Crystal  Symmetry  Method  ω_p [eV]
Zn4Mg6La  No. 187  ML-r2SCAN  4.2